| compound | space group | case | functional | remark | (0/+) donor level above the valence band [eV] |
|---|---|---|---|---|---|
| CdSb2 | P43212 | Sn on Sb's site | ML-r2SCAN with HSE06 band edges | further charges may be stable | 0.07 |